# Properties predicted by machine learning for possibly hypothetical materials (not first-principles results)

Within ML-DFT (r2SCAN), tetragonal CoSe4Zn3 in P-4m2 is found to have a hole DOS effective mass of 2.12 m_e. rhombohedral K3S3TaTe in R3m was studied in ML-r2SCAN+rVV10, where its predicted SOC-corrected minimum direct gap equals 2.42 eV. Within ML-r2SCAN+U, monoclinic Mo5O16Pa in P2 is found to have an energy offset ΔE to the next same-spin valence band of 0.014 eV. monoclinic Cl2S2Zr in C2/m was studied in ML-r2SCAN with spin–orbit coupling, where its linear-in-k valence-band spin-splitting parameter equals 0.0000 eV Å. monoclinic Br3STa in P2/c was studied in ML-r2SCAN and r2SCAN+rVV10, where its double refraction equals 0.339. hexagonal Mn8P in P-62m was studied in ML-DFT (r2SCAN), where its C44 equals 65.3 GPa. orthorhombic Bi4HfPdRh in Amm2 was studied in ML-r2SCAN+rVV10, where its formation energy E_f calculated with spin–orbit coupling (SOC) equals -0.23 eV atom⁻¹. Within ML-DFT (r2SCAN), tetragonal AsB2Mo5 in I4/mcm is found to have a reflectivity at 550 nm of 59.2 %. tetragonal CaLaMg2 in P4/mmm was studied in ML-DFT (r2SCAN), where its imaginary part of the interband dielectric function at 5 eV equals 3.45. monoclinic Nb6C5(110) on top of cubic Na2S(110), lattice match 4 was studied in ML-r2SCAN+rVV10 with HSE06 band edges (remark: this method failed a lab check), where its p-type Schottky barrier height equals 3.12 eV. Within ML-r2SCAN+U, tetragonal CrO2 in P42/mnm is found to have a zero-point vibrational energy of 79 meV/atom. cubic CuPtRuSi in F-43m was studied in ML-DFT (r2SCAN), where its ρ_0 × λ equals 11.6 ×10⁻¹⁶ Ω m². ZnSiP2 in I-42d (at 300 K) was studied in ML-DFT (r2SCAN), where its C_V per unit volume equals 1.83 MJ/(m³ K). Within ML-DFT (r2SCAN), rhombohedral Au2Cu2NiRhZr2 in R3m is found to have an imaginary part of the interband dielectric function at 0.5 eV of 55. Within ML-DFT (r2SCAN), monoclinic Ag3PtY3 in C2/m is found to have a mass per unit volume of 8.06 g/cm3. Within ML-HSE06 with spin–orbit coupling, a GaAsSb (75% Sb)/InP heterostructure grown on InP(001) is found to have a predicted bandgap of the second layer of 1.38 eV.